Estimated by a model fitted to DFT

the Nb₃Se₄(112̄0)/Be(0001) interface was studied in surrogate r2SCAN+rVV10, where its work of separation equals 0.81 J/m².
the PtIn₂(110)/NbRh₃(110) interface was studied in surrogate r2SCAN+rVV10, where its work of separation equals 3.16 J/m².
P6/mmm YSi2(10-10) on Pm-3m ErMg(110) was studied in surrogate r2SCAN+rVV10, where its work of separation equals 2.41 J/m².
the NaO(101̄0)/NaScO₂(101̄4) interface was studied in surrogate r2SCAN+rVV10, where its work of separation equals 1 J/m².
the CaMg₂As₂(101̄1)/Sr₂In₂O₅(100) interface was studied in surrogate r2SCAN+rVV10, where its work of separation equals 1.82 J/m².
Within surrogate r2SCAN+rVV10, the Ag(111)/GaAs(110) interface (remark: this method failed a lab check: work of separation) is found to have a work of separation of 1.13 J/m².
the Co₂MnGe(110)/IrO₂(100) interface was studied in surrogate r2SCAN+rVV10, where its work of separation equals 3.37 J/m².
Within surrogate r2SCAN+rVV10, P4/mmm MnAl(201) on Cmcm Fe3Al2Si4(010) is found to have a work of separation of 3.26 J/m².
Within surrogate r2SCAN+rVV10, the Ni₃B(001)/MgSiN₂(100) interface (remark: this method failed a lab check: work of separation) is found to have a work of separation of 3.44 J/m².
Within surrogate r2SCAN+rVV10, the ThGe(100)/Ni₃Sn₄(001) interface is found to have a work of separation of 1.92 J/m².
P-3m1 AgScSe2(10-10) on R-3m NaErS2(0001) was studied in surrogate r2SCAN+rVV10, where its work of separation equals 0.47 J/m².
Within surrogate r2SCAN+rVV10, the Ag(110)/PtP₂(110) interface (remark: this method failed a lab check: work of separation) is found to have a work of separation of 2.17 J/m².
Within surrogate r2SCAN+rVV10, I4/m Nb4N5(001) on P42/mmc PtS(101) (remark: this method failed a lab check: work of separation) is found to have a work of separation of 1.72 J/m².
I4/mmm NbGa3(101) on Pm-3m PrCd(111) was studied in surrogate r2SCAN+rVV10, where its work of separation equals 2.69 J/m².
Within surrogate r2SCAN+rVV10, the Bi₂O₂Te(112)/Sr₃P₄(010) interface is found to have a work of separation of 1.05 J/m².
Within surrogate r2SCAN+rVV10, the cubic La(111)/Pt₂Ge(101̄1) interface is found to have a work of separation of 3.91 J/m².
Pm-3m Ni3Ge(111) on P-3m1 PtSe2(0001) was studied in surrogate r2SCAN+rVV10, where its work of separation equals 1.31 J/m².
the MoB₂(101̄1)/Cr(110) interface was studied in surrogate r2SCAN+rVV10, where its work of separation equals 4.91 J/m².
the β-W(110)/TlErS₂(0001) interface was studied in surrogate r2SCAN+rVV10 (remark: this method failed a lab check: work of separation), where its work of separation equals 1.58 J/m².
the TiB(210)/SnTe(100) interface was studied in surrogate r2SCAN+rVV10 (remark: this method failed a lab check: work of separation), where its work of separation equals 2.03 J/m².
P-3m1 MgAl2C2(0001) on F-43m BeS(111)B was studied in surrogate r2SCAN+rVV10, where its work of separation equals 1.67 J/m².
the MnAl(001)/FePt(100) interface was studied in surrogate r2SCAN+rVV10, where its work of separation equals 5.06 J/m².
Within surrogate r2SCAN+rVV10, the Tl₂O(0001)/MgH₂(100) interface is found to have a work of separation of 0.23 J/m².
the LaPd₃(100)/Bi(011̄5) interface was studied in surrogate r2SCAN+rVV10, where its work of separation equals 2.02 J/m².
the MgRh₂O₄(100)/InP(100) interface was studied in surrogate r2SCAN+rVV10, where its work of separation equals 3.14 J/m².
La(111) on B-ended NbB2(0001) (aluminium diboride structure) was studied in surrogate r2SCAN+rVV10 (remark: this method has passed no lab check, and failed one on pairs that react), where its work of separation equals 4.02 J/m².
Ti(0001) deposited on Re-ended ReB₂(0001) (rhenium diboride structure) was studied in surrogate r2SCAN+rVV10 (remark: this method has passed no lab check, and failed one on pairs that react), where its work of separation equals 5.62 J/m².
Within surrogate r2SCAN+rVV10, the FeSn(101̄0)/IrGe(101) interface is found to have a work of separation of 2.4 J/m².
Within surrogate r2SCAN+rVV10, the SrRuO₃(100)/HoMg(110) interface is found to have a work of separation of 4.38 J/m².
Within surrogate r2SCAN+rVV10, the Co₂MnSi(111)/Sr₃GaN₃(0001) interface (remark: this method failed a lab check: work of separation) is found to have a work of separation of 2.51 J/m².
Within surrogate r2SCAN+rVV10, Ir(111) deposited on N-ended Ta₂N(1̄21̄1) (ε-Fe2N structure) (remark: this method has passed no lab check, and failed one on pairs that react) is found to have a work of separation of 4.37 J/m².
Within surrogate r2SCAN+rVV10, the Fe₃O₄(100)/LiF(100) interface (remark: this method failed a lab check: work of separation) is found to have a work of separation of 1.36 J/m².